ML estimates for possibly hypothetical materials (not calculations).

We ran ML-r2SCAN+rVV10 on tetragonal Cd₂K₂CsF₇ in #139 and found that its m* of holes parallel to the (001) plane is 1.3 m₀.
We ran ML-r2SCAN meta-GGA on rhombohedral Cr₃InCd₂S₈ in #166 and found that its m* of holes parallel to the (001) plane is 2.6 m₀.
When rhombohedral BaCs₆Br₈ in #148 is calculated with ML-r2SCAN+rVV10, the m* of holes parallel to the (001) plane is 11 m₀.
When rhombohedral Ga₂BaB₃Sb₃O₁₃ in #155 is calculated with ML-r2SCAN meta-GGA, the m* of holes parallel to the (001) plane is 2.8 m₀.
We ran ML-r2SCAN+U on rhombohedral NpFeLi₂O₆ in #146 and found that its m* of holes parallel to the (001) plane is 4 m₀.
When BaSbF4 in I4/mcm is calculated with ML-r2SCAN+U, the m* of holes parallel to the (001) plane is 6 m₀.
When trigonal Tl₃ZrHBr₆ in #164 is calculated with ML-r2SCAN+rVV10, the m* of holes parallel to the (001) plane is 1.0 m₀.
When tetragonal Mg₂CaN₂ in #139 is calculated with ML-r2SCAN meta-GGA, the m* of holes parallel to the (001) plane is 1.6 m₀.